Estimates, from a fitted model

Table. ML-estimated volume per atom [Å³].
P6Ru7Yb4: 15.38
Hf2N2S: 14.17
GaH12C4NS: 10.46
monoclinic GeLa4Se2Y (P2/m): 29.2
BaH6PbS6: 18.93
CdS3Te: 24.3
F6H12O6PdSn2: 10.19
MnOs: 13.18
B6Fe2Ta: 8.21
MoORb2S3: 28.0
Br2K3: 40.9
BaTm1.94Tb0.06ZnO5: 13.55
Al3Li12Ru4: 15.85
orthorhombic Cl5FeH10N2Se (Pnma): 13.31
Te4MoP: 27.6
Mo0.92W0.08: 15.52
FLiMgO3Si: 10.12
AsNdS: 22.2
BaY7Mg5Nb3O24: 12.22
GeI12In2K2: 42.5
As4H8N2NiO4: 11.74
orthorhombic FeHf3 (Cmcm): 19.29
Br6MnRb4: 36.3
BrLa3S6Si: 24.5
Rb0.01Cs0.99TaWO6: 15.71
CsDyLi6S13Sn4: 23.0
O6SrTeTi: 13.71
As12Er5Ni16Ti3: 14.53
PrSn2Pt: 23.7
BH4C6OI3N2: 16.91
Li3Ca6Re3NiO19: 11.21
Al2LiTe: 23.5